Task: estimate the ML-r²SCAN+rVV10 result for K$_{2}$SO$_{4}$(100) (Pnma) on a ZrO$_{2}$(111) (Fm$\bar{3}$m) substrate, lattice match 2 (remark: this method failed a lab check).
Answer: W$_{sep}$ 0.38 J/m^2

Task: estimate the ML-r²SCAN+rVV10 result for KAg2BiCl6 in R3.
Answer: conduction-band effective mass 1.41 m0

Q: What does ML-r²SCAN give for amorphous Si–Ba–Mg–O–N (30.2 at.% Si, 5.9 at.% Ba, 3.1 at.% Mg, 43.1 at.% O and 17.6 at.% N) (remark: a learned potential made the glass)?
A: The formation energy per atom is -2.39 eV per atom.

Q: What does ML-r²SCAN give for ZrMo2 on InP(001)?
A: The interfacial energy σ is -0.45 J/m^2.

Q: What does ML-HSE give for the O$_{\mathrm{i}}$ defect in CsUWO$_{6}$ in Imma, No. 74 (remark: further charges may be stable)?
A: The (−1/0) charge transition level above the VBM is 1.30 eV.

Q: What does an ML model of a dielectric-dependent hybrid + spin-orbit coupling give for the KNbO$_{3}$/CaZrO$_{3}$ heterojunction on AgTaO$_{3}$(001) (remark: this method failed a lab check)?
A: The conduction band offset of CaZrO$_{3}$ with respect to KNbO$_{3}$ is 2.94 eV.

Task: estimate the ML-r²SCAN+rVV10 result for bilayer In2Se3 (remark: this method failed a lab check).
Answer: work of separation W$_{sep}$ 0.297 J/m^2

Task: estimate the ML-r²SCAN+U result for the neutral V$_{\mathrm{O}}$ defect in ZnMnO(AsO$_{4}$) in Pnma, No. 62 (O-rich chemical potentials).
Answer: ΔE$_{f}$ 2.14 eV